# Output of a DFT surrogate for possibly hypothetical materials (not simulated directly)

[ML-r2SCAN+U and HSE06] Ta2VO6 (P42/mnm): high-frequency dielectric constant = 5.75
[ML-HSE06] W4O5(PO4)4 (P1): high-frequency dielectric constant = 3.86
[ML-r2SCAN] TaNbO₅ (P1̄): ε_∞ (r2SCAN) = 5.13
[ML-r2SCAN] Ge₄₁C₃₉ (Cm): ε_∞ (r2SCAN) = 8.1
[ML-HSE06] K₂CoBaF₇ (Pnnm): high-frequency dielectric constant = 2.20
[ML-HSE06] K₂U₃O₈(TeO₃)₂ (P2/m): high-frequency dielectric constant = 3.48
[ML-HSE06] Ho₂GeO₅ (P2₁/c): high-frequency dielectric constant = 3.50
[ML-r2SCAN] Li₂ThMoN₄ (Pc): ε_∞ (r2SCAN) = 6.21
[ML-HSE06] RaZr(PO₄)₂ (P1): high-frequency dielectric constant = 2.84
[ML-r2SCAN] Na7SrVCu2O8 (P6222): high-frequency dielectric constant = 3.31
[ML-r2SCAN] CH₈BN (Pnma): ε_∞ (r2SCAN) = 2.32
[ML-r2SCAN] MgBeAl₄Si₂O₁₂ (R32): high-frequency dielectric constant = 2.95